Machine-learning estimates, not calculations

ML-r2SCAN+rVV10 gives the NbRu (101)/hexagonal YSi2 (10-10) interface a work of interfacial separation of 3.44 J/m2.

ML-r2SCAN+rVV10 predicts that the YH2 (110)/Re (10-10) interface has a work of interfacial separation of 2.51 J/m2.